Au$_{5}$Mn (space group P-62m, no. 189), (30-32) slab / ML-RPBE / work function: 4.67 eV
bcc Nb(110) on top of trigonal MgBr$_{2}$(0001) / ML-r2SCAN+rVV10 with HSE06 band edges (remark: this method failed a lab check) / electron barrier: 0.96 eV
Ag$_{2}$Ba$_{5}$ORh (space group Cmc2$_{1}$, no. 36) / ML-r2SCAN meta-GGA / formation energy: -0.74 eV per atom
Ba$_{2}$O$_{8}$P$_{2}$Zn (space group P-3m1, no. 164) / ML-r2SCAN meta-GGA / hole mass: 2.79 m_e
Cl$_{2}$O$_{6}$Pd (space group P2$_{1}$/c, no. 14), (001) slab, from the bulk band edges / ML-HSE06 hybrid DFT / ionization energy: 8.30 eV
CaScTe$_{4}$Y (space group Pnma, no. 62) / ML-r2SCAN, quasi-harmonic to first order / mean linear thermal expansion at 300 K by r2SCAN: 12.6 10⁻⁶/K
ordered CdTe$_{0.125}$Se$_{0.875}$ (space group F-43m, no. 216), (110) slab / ML-RPBE / adsorption energy of H by RPBE: 1.29 eV
C$_{4}$HfMo$_{2}$Ta (space group P4mm, no. 99) / ML-r2SCAN meta-GGA / shear modulus: 205 GPa